Neural-network predictions for materials that may not exist (not first-principles results).

Calculations on tetragonal Y₂Ni₃CuP₄ (P4̄m2, no. 115) with ML-r2SCAN yield a universal anisotropy of 0.194.